None of the values below was calculated or measured; each is a machine-learned estimate of what the named method would yield. Some random noise has been added.

Our surrogate r2SCAN estimate of the interfacial segregation energy (energy at the preferred interface site, taking the semiconductor interior as zero) for the Ag interstitial at the boundary between Si(111) and a film of ScIr (relaxed from COD 1537629) (remark: an idealized interface) is about -1.98 eV.
Within surrogate r2SCAN, the interface segregation energy (lowest-energy interface site minus semiconductor bulk site) for Ag at an interstitial site at the interface of amorphous Al0.7Ca0.3O1.35 on SiGe3(001) (remark: an idealized interface; a learned potential made the glass) comes to -1.1 eV.
Surrogate r2SCAN puts the interface segregation energy for one S atom in an interstitial position at the buried interface of Ti3Ir-covered Si(110) (remark: an idealized interface) at -2.45 eV.
With the surrogate r2SCAN functional, the segregation energy (minimum dopant energy over interface sites minus its energy within the semiconductor) for Zn at an interstitial site at the ScPt3/Si(111) interface (remark: an idealized interface) works out to -2.6 eV.
With exchange and correlation described by surrogate r2SCAN, the segregation energy (minimum dopant energy over interface sites minus its energy within the semiconductor) for the Se-on-Ge substitution at an interface site in the YSi (CrB type)/Ge(001) stack (remark: an idealized interface) is -2.8 eV.
